# Neural-network predictions for possibly hypothetical materials

Fm-3m Al (100)/I4/mmm Ba2ZrS4 (001) interface by ML-r2SCAN+rVV10 (remark: this method failed a lab check) → W_sep 0.76 J/m^2
Fm-3m ScN (100)/I4_1/a HfGeO4 (103) interface by ML-r2SCAN+rVV10 (remark: this method failed a lab check) → W_sep 1.88 J/m^2
P63/mmc AuSn(10-11) on F-43m ZnSe(100) by ML-r2SCAN+rVV10 (remark: this method failed a lab check) → W_sep 0.94 J/m^2
P6_222 TaGe2 (0001)/C2/m As2Te3 (201) interface, coincidence cell 2 by ML-r2SCAN+rVV10 (remark: this method failed a lab check) → W_sep 1.14 J/m^2
R-3m Ca2PI (10-14)/I4/mmm Ba2ZrS4 (001) interface by ML-r2SCAN+rVV10 (remark: this method failed a lab check) → W_sep 0.66 J/m^2
Fm-3m Ni (100)/Pm-3m SrTiO3 (100) interface, coincidence cell 3 by ML-r2SCAN+rVV10 (remark: this method failed a lab check) → W_sep 2.10 J/m^2
Fm-3m BaF2 (111)/I-42d CuGaS2 (110) interface by ML-r2SCAN+rVV10 (remark: this method failed a lab check) → W_sep 0.60 J/m^2
I4/m Ta4N5 (100)/I222 Ag2BaSnSe4 (010) interface by ML-r2SCAN+rVV10 (remark: this method failed a lab check) → W_sep 1.40 J/m^2
Fd-3m La2Zr2O7 (110)/P4_2/nmc HfO2 (001) interface by ML-r2SCAN+rVV10 (remark: this method failed a lab check) → W_sep 1.29 J/m^2
Fm-3m TiC (100)/R-3m KHoS2 (10-14) interface by ML-r2SCAN+rVV10 (remark: this method failed a lab check) → W_sep 0.73 J/m^2
Pnma SrGd2O4 (001)/I4/mcm Mo5Si3 (110) interface by ML-r2SCAN+rVV10 (remark: this method failed a lab check) → W_sep 1.77 J/m^2
C2/c ZrMo2O8 (11-1)/Cmc2_1 Si2N2O (100) interface, coincidence cell 3 by ML-r2SCAN+rVV10 (remark: this method failed a lab check) → W_sep 2.59 J/m^2
P63/mmc C(0001) on Fd-3m HfMo2(111), fit 2 by ML-r2SCAN+rVV10 (remark: this method failed a lab check) → W_sep 1.65 J/m^2
I4/mcm Fe2B (101)/F-43m BeSe (110) interface by ML-r2SCAN+rVV10 (remark: this method failed a lab check) → W_sep 1.22 J/m^2
Pa-3 ZnSe2(100) on P42/mnm CoF2(100) by ML-r2SCAN+rVV10 (remark: this method failed a lab check) → W_sep 0.55 J/m^2
Pnma PdGe (011)/Pcca BiGaO3 (010) interface by ML-r2SCAN+rVV10 (remark: this method failed a lab check) → W_sep 0.74 J/m^2
P4/mmm NbIr (101)/I4/mmm Mn2Au (110) interface by ML-r2SCAN+rVV10 (remark: this method failed a lab check) → W_sep 3.86 J/m^2
Pm-3m NbO(100) on P63mc CdS(11-20) by ML-r2SCAN+rVV10 (remark: this method failed a lab check) → W_sep 1.98 J/m^2
Im-3m Ta (110)/Pnnm OsSb2 (010) interface by ML-r2SCAN+rVV10 (remark: this method failed a lab check) → W_sep 3.05 J/m^2
Pnma GeS(001) on P-3m1 CaMg2N2(0001) by ML-r2SCAN+rVV10 (remark: this method failed a lab check) → W_sep 0.79 J/m^2
P4/nmm SmSF (001)/I4_1/a SrWO4 (101) interface by ML-r2SCAN+rVV10 (remark: this method failed a lab check) → W_sep 0.45 J/m^2
R-3m RbTmS2 (0001)/Cmc2_1 Y3GaO6 (110) interface by ML-r2SCAN+rVV10 (remark: this method failed a lab check) → W_sep 0.44 J/m^2
Fm-3m Fe3Al (111)/I4_1/amd CaCrO4 (100) interface by ML-r2SCAN+rVV10 (remark: this method failed a lab check) → W_sep 1.93 J/m^2
Pm-3m TbMg(100) on P6/mmm CoSn(10-10) by ML-r2SCAN+rVV10 (remark: this method failed a lab check) → W_sep 3.09 J/m^2
Pnma Co2Si (001)/P-3m1 AgScSe2 (10-10) interface by ML-r2SCAN+rVV10 (remark: this method failed a lab check) → W_sep 1.78 J/m^2
Fd-3m LaRh2(100) on Fm-3m Mg2Sn(111) by ML-r2SCAN+rVV10 (remark: this method failed a lab check) → W_sep 2.25 J/m^2
Pbcn W2C (010)/R3m GeTe (11-20) interface by ML-r2SCAN+rVV10 (remark: this method failed a lab check) → W_sep 2.66 J/m^2
Im-3m Fe (100)/P6_3/mmc LiNbO2 (0001) interface by ML-r2SCAN+rVV10 (remark: this method failed a lab check) → W_sep 1.00 J/m^2
P-3m1 MgBr2(0001) on F-43m CdSe(110) by ML-r2SCAN+rVV10 (remark: this method failed a lab check) → W_sep 0.17 J/m^2
P63/mmc Cr2AlC(0001) on P4/mbm Ta3B2(100) by ML-r2SCAN+rVV10 (remark: this method failed a lab check) → W_sep 5.22 J/m^2
Pnma YAlO3 (110)/I4_1/amd HfSiO4 (101) interface by ML-r2SCAN+rVV10 (remark: this method failed a lab check) → W_sep 2.44 J/m^2
P-3m1 Sb2Te (0001)/Fm-3m TaN (100) interface by ML-r2SCAN+rVV10 (remark: this method failed a lab check) → W_sep 0.97 J/m^2